Machine-learning estimates, not calculations

estimated HSE06 predicts that the F_i-K_i complex in 4H-SiC (remark: shallow levels aren't counted) has a thermodynamic +2/0 level above the valence band of 0.55 eV. ML-HSE06 predicts that Sn on Hf's site next to W on Hf's site in HfO2 [Pca21] (remark: shallow levels aren't counted) has a charge transition level (0/-2) below the conduction band minimum of 1.44 eV.